Rough figures, taken from calculations and perturbed at random.

In the approximate HSE06 description of vacancy-mediated In diffusion on the Ca sublattice in fluorite-type calcium fluoride (charge state -1), the 3D migration barrier is about 1.8 eV.
For reference, the approximate HSE06 barrier to migration in the [0 0 1] direction for S migration by the interstitial mechanism in Si2N2O (Cmc21, orthorhombic, charge -2) is about 0.98 eV.
The approximate HSE06 barrier to migration along the (0 0 1) plane for migration of the Pd interstitial in rhombohedral yttrium oxyfluoride (charge state +2) (remark: In r2SCAN the search met a form with two or more host atoms on other elements' sites, 2.6 eV under the path's top; The r2SCAN search in 96 sites also met a path whose top is at only about 2.2 eV) is 2.69 eV.
According to approximate r2SCAN, the 3D migration barrier for migration of the Fe interstitial in 3C-silicon carbide (charge state 0, unpaired electrons: 2) equals 2.94 eV.
Within the approximate HSE06 approximation, the 3D migration barrier for migration of the Cu interstitial in bixbyite scandium oxide (charge state +2, unpaired electrons: 1) takes the value about 0.4 eV.
If approximate HSE06 is used for vacancy-mediated N diffusion on the As sublattice in zincblende gallium arsenide (charge state +1), the resulting 3D migration barrier is about 2.56 eV.
When vacancy-mediated Ga diffusion on the Zn sublattice in zincblende zinc sulfide (charge state -1) is treated with approximate HSE06, the 3D migration barrier is about 1.70 eV.
Approximate HSE06 | migration of the K interstitial in zincblende zinc sulfide (charge state +1) (remark: The lowest form's or the saddle's largest moves, in the smaller cell and then in HSE06, add up to over 0.8 Å, so HSE06's value is less sure) | 3D migration barrier | about 0.7 eV
In approximate HSE06, the barrier to migration along the (0 0 1) plane associated with vacancy-mediated C diffusion on the O sublattice in rhombohedral lithium tantalate (charge state 0) (remark: The lowest form's or the saddle's largest moves, in the smaller cell and then in HSE06, add up to over 0.8 Å, so HSE06's value is less sure) is 2.32 eV.
Using approximate r2SCAN, we find that the 3D migration barrier for Cr migration by the interstitial mechanism in ZnTe (F-43m, zinc-blende, charge 0, unpaired electrons: 4) (remark: The search reached its limit of time before it had tried every likely hop, so a lower path is likelier than usual; In r2SCAN, at the highest saddle, a mostly filled level lies 0.15 eV above the host's conduction edge, so with that method's gap the defect may not hold this charge there; The lowest form's or the saddle's largest moves, in the smaller cell and then in HSE06, add up to over 0.8 Å, so HSE06's value is less sure) is about 0.82 eV.
For vacancy-mediated Li diffusion on the Zn sublattice in zincblende zinc selenide (charge state -3) (remark: The guest and the vacancy have formal charges of one sign, so they may repel, and be kept together only by the definition), we find the approximate r2SCAN 3D migration barrier to be 1.21 eV.
Next is Ge migration by the interstitial mechanism in AlAs (F-43m, zinc-blende, charge +2), where approximate r2SCAN puts the 3D migration barrier at 1.57 eV.
Approximate HSE06 predicts the barrier to migration in the [0 0 1] direction for migration of the Ga interstitial in zircon-type ZrSiO4 (charge state +1) to be 0.13 eV.
The approximate r2SCAN data give the 3D migration barrier for migration of the Pt interstitial in bixbyite scandium oxide (charge state 0) as about 0.88 eV.
The table lists the approximate r2SCAN barrier to migration along the (0 0 1) plane for migration of the Ga interstitial in wurtzite aluminum nitride (charge state +3) as about 1.0 eV.
With approximate r2SCAN, the barrier to migration along the (0 0 1) plane for F migration by the interstitial mechanism in InGaAs2 (P-4m2, ordered zinc-blende, charge -1) (remark: The lowest form's or the saddle's largest moves, in the smaller cell and then in HSE06, add up to over 0.8 Å, so HSE06's value is less sure) is 0.55 eV.
